{"formula": "amorphous Si69Ta19Ge12 oxide", "xc": "ML-DFT-r2SCAN", "remark": "a learned potential made the glass", "static dielectric constant": 5.5}
{"formula": "amorphous Si–Y–Al–O (24.3 at.% Si, 7 at.% Y, 3.9 at.% Al and 64.9 at.% O)", "xc": "ML-DFT-r2SCAN", "remark": "a learned potential made the glass", "static dielectric constant": 6.5}
{"formula": "amorphous CuTeSe (atomic ratio Cu:Te:Se = 18:59:23)", "xc": "ML-DFT-r2SCAN", "remark": "a learned potential made the glass", "static dielectric constant": 29}
{"formula": "amorphous Ti92Si8 oxide", "xc": "ML-DFT-r2SCAN", "remark": "a learned potential made the glass", "static dielectric constant": 27}
{"formula": "amorphous Si82Ge18 oxide", "xc": "ML-DFT-r2SCAN", "remark": "a learned potential made the glass", "static dielectric constant": 4.1}
{"formula": "amorphous Al–Ge–La–B–O (13.5 at.% Al, 13.1 at.% Ge, 8.6 at.% La, 2.2 at.% B and 62.6 at.% O)", "xc": "ML-DFT-r2SCAN", "remark": "a learned potential made the glass", "static dielectric constant": 12}
{"formula": "amorphous Zr–Ti–W–Al–O (21.4 at.% Zr, 6.5 at.% Ti, 3.2 at.% W, 1.3 at.% Al and 67.5 at.% O)", "xc": "ML-DFT-r2SCAN", "remark": "a learned potential made the glass", "static dielectric constant": 22}
{"formula": "amorphous AsTeSe (atomic ratio As:Te:Se = 3:59:38)", "xc": "ML-DFT-r2SCAN", "remark": "a learned potential made the glass", "static dielectric constant": 27}
{"formula": "amorphous Lu–P–Si–O (20.6 at.% Lu, 11.5 at.% P, 2.8 at.% Si and 65.2 at.% O)", "xc": "ML-DFT-r2SCAN", "remark": "a learned potential made the glass", "static dielectric constant": 10}
{"formula": "amorphous As11Ti7Se82", "xc": "ML-DFT-r2SCAN", "remark": "a learned potential made the glass", "static dielectric constant": 10}
{"formula": "amorphous SiCO (atomic ratio Si:C:O = 71:17:12, density 2.610 g/cm³)", "xc": "ML-DFT-r2SCAN", "remark": "a learned potential made the glass", "static dielectric constant": 16}
{"formula": "amorphous Sc–Al–O–N (44.7 at.% Sc, 2.9 at.% Al, 14.7 at.% O and 37.8 at.% N)", "xc": "ML-DFT-r2SCAN", "remark": "a learned potential made the glass", "static dielectric constant": 23}
{"formula": "amorphous SiB0.413C0.435N0.326 (density 2.743 g/cm³)", "xc": "ML-DFT-r2SCAN", "remark": "a learned potential made the glass", "static dielectric constant": 15}
{"formula": "amorphous La–Hf–O (25.1 at.% La, 12.4 at.% Hf and 62.5 at.% O)", "xc": "ML-DFT-r2SCAN", "remark": "a learned potential made the glass", "static dielectric constant": 24}
{"formula": "amorphous La33Ag13Te26Se28", "xc": "ML-DFT-r2SCAN", "remark": "a learned potential made the glass", "static dielectric constant": 23}
{"formula": "amorphous Ti–Bi–Sr–O (21.1 at.% Ti, 10 at.% Bi, 5.9 at.% Sr and 63 at.% O)", "xc": "ML-DFT-r2SCAN", "remark": "a learned potential made the glass", "static dielectric constant": 26}
{"formula": "amorphous Sn–In–La–O (18.5 at.% Sn, 12 at.% In, 5.8 at.% La and 63.7 at.% O)", "xc": "ML-DFT-r2SCAN", "remark": "a learned potential made the glass", "static dielectric constant": 16}
{"formula": "amorphous SiCN:H (68 at.% Si, 10 at.% C, 15 at.% N and 7 at.% H, density 2.494 g/cm³)", "xc": "ML-DFT-r2SCAN", "remark": "a learned potential made the glass", "static dielectric constant": 15}
{"formula": "amorphous Si–La–Zr–O–N (22.7 at.% Si, 10.7 at.% La, 7.8 at.% Zr, 21.7 at.% O and 37 at.% N)", "xc": "ML-DFT-r2SCAN", "remark": "a learned potential made the glass", "static dielectric constant": 17}
{"formula": "amorphous GeSbSe (atomic ratio Ge:Sb:Se = 16:24:60)", "xc": "ML-DFT-r2SCAN", "remark": "a learned potential made the glass", "static dielectric constant": 17}
{"formula": "amorphous Si–Y–O–N (33.1 at.% Si, 6.3 at.% Y, 30.3 at.% O and 30.3 at.% N)", "xc": "ML-DFT-r2SCAN", "remark": "a learned potential made the glass", "static dielectric constant": 9}
{"formula": "amorphous BiAgHfGe (atomic ratio Bi:Ag:Hf:Ge = 38:30:8:24)", "xc": "ML-DFT-r2SCAN", "remark": "a learned potential made the glass", "static dielectric constant": 27}
{"formula": "amorphous Hf–Sc–O–N (25.3 at.% Hf, 15.5 at.% Sc, 29.6 at.% O and 29.6 at.% N)", "xc": "ML-DFT-r2SCAN", "remark": "a learned potential made the glass", "static dielectric constant": 25}
{"formula": "amorphous Hf–Y–O–N (27.5 at.% Hf, 9.7 at.% Y, 49.7 at.% O and 13.2 at.% N)", "xc": "ML-DFT-r2SCAN", "remark": "a learned potential made the glass", "static dielectric constant": 21}